# Properties predicted by machine learning for materials that may not exist (not simulated directly)

ML-r2SCAN+rVV10 with HSE06 band edges gives the 1L-WSSe (Se side down)/Sn(101) interface (remark: this method failed a lab check) an E_c − E_F at the interface of 1.10 eV.